SrAcAgTe2Se in P63mc, at 300 K
functional: ML-r2SCAN+rVV10
phononic thermal diffusivity: 0.9 mm²/s

Ba2CeO6Ti in P6_322, at T = 300 K
functional: ML-DFT-r2SCAN
phononic thermal diffusivity: 1.0 mm²/s